Estimates for ideal, clean interfaces

compound, method, remark, result
R3m MoS2(0001) on R-3m B6As(01-12), ML-estimated r2SCAN+rVV10, -, separation work 1.11 J m-2
Ni (001) on a Pt-terminated PtCoO2 (0001) substrate, ML-estimated r2SCAN+rVV10, "this method has passed no lab check, and failed one on pairs that react", ideal work of separation (W_sep) 5.83 J m-2
P42/mnm RuO2(101) on Pmc21 AlInN2(110) [wurtzite (10-10)], ML-estimated r2SCAN+rVV10, this method failed a lab check: work of separation, separation work 1.47 J m-2
Fm-3m Ni(100) on Im-3m Ir3Ge7(100), ML-estimated r2SCAN+rVV10, -, separation work 3.56 J m-2